Sr12AuO20 (I23) by ML-DFT-r2SCAN => ΔEf with SOC -2.23 eV per atom
Fr2NaInF6 (Fm-3m) by ML-r2SCAN+rVV10 => hole DOS mass mdh 25.9 mₑ
YGaTeO6 (P-31c) by ML-DFT-r2SCAN => electron m* (∥ c) 0.58 mₑ
Hf6NiAs2 (P-62m) by ML-DFT-r2SCAN => relative change in magnetic moment per unit volumetric strain, (dM/M)/(dV/V) 4.55